- KFe(SeO3)2 [No. 33]: ML-r2SCAN+U rigidity modulus 23.3 GPa
- Y3GaO6 [R-3], interstitial Te: an ML model of the study of a defect (r2SCAN, against HSE06's band edges) (remark: further charges may be stable) formation energy of the defect with the Fermi level at mid-gap, under growth conditions that favour it 5.30 eV
- AgRhAsO6 (10-13) surface [No. 163]: ML-PBEsol electron work function 6.51 eV
- AcFe2Sb2 [No. 139]: ML-r2SCAN E_f -0.40 eV atom⁻¹
- Ni3PdSe6 [No. 146]: ML-r2SCAN B0 93 GPa
- CuAu(101)/Ni2B(101) (CuAl2 structure): ML-r2SCAN+rVV10 (remark: this method failed a lab check) interfacial work of separation 3.23 J/m²
- Ba3(PO4)2 [No. 166], Co_Ba: ML-r2SCAN with HSE06 band edges (remark: further charges may be stable) acceptor ionization energy (-/0) 4.46 eV
- MgZnSi2P4 [No. 82], V_P: ML-r2SCAN with HSE06 band edges (remark: further charges may be stable) acceptor ionization energy (-/0) 1.34 eV
- BeTe(110) contacted by WRh3: ML-r2SCAN with HSE06 band edges (remark: this method failed a lab check) Schottky barrier height for electrons 1.82 eV
- Ti4AlCr5O17 [No. 34]: ML-r2SCAN+U hole effective mass 11.6 m_0
- KMn3Ga3Ir4Pt3 [P-4m2]: ML-r2SCAN predicted Eg 0.00 eV
- Sb [No. 166], tellurium dissolved at low concentration: ML-r2SCAN+rVV10 ΔH_sol (elemental solute reference) -0.04 eV
- LaCd3(GeN2)2F5 [No. 8]: ML-DD-RSH-CAM with spin-orbit coupling predicted Eg 3.44 eV
- C14H22 [No. 14], Rh_H: ML-r2SCAN with HSE06 band edges (remark: further charges may be stable) acceptor ionization energy (-/0) 3.75 eV
- Cu, rhodium dissolved at low concentration: ML-r2SCAN ΔH_sol (elemental solute reference) 0.00 eV
- stannite Cu2CdSnTe4, V_Cu: ML-DD-RSH-CAM (remark: further charges may be stable) acceptor ionization energy (-/0) 0.01 eV
- Na2Si(OH)6 [No. 148]: ML-r2SCAN+rVV10 rigidity modulus 27.1 GPa
- Hf3VTe6 (0001) surface [No. 162]: ML-r2SCAN surface energy γ 0.39 J/m²
- amorphous Ge25In5Se70: ML-r2SCAN+rVV10 (remark: a learned potential made the glass) mass density ρm 4.29 g/cm^3
- YFeAl2O6 [No. 146]: ML-r2SCAN+U electron effective mass 25.3 m_0
- RhAl2S4 (100) surface [No. 12]: ML-RPBE N adsorption energy (RPBE) 1.40 eV
- amorphous Si0.9Hf0.1O2 on InGaSb2: ML-r2SCAN with hybrid band edges (remark: a learned potential made the glass; this method failed a lab check) electron barrier from InGaSb2 into Si0.9Hf0.1O2 4.51 eV
- MgV3O7 (010) surface [No. 8], from the bulk band edges: ML-HSE06 valence band maximum below the vacuum level 6.67 eV
- ML GaS/Ca2N: ML-r2SCAN+rVV10 unrelaxed work of adhesion 1.38 J/m²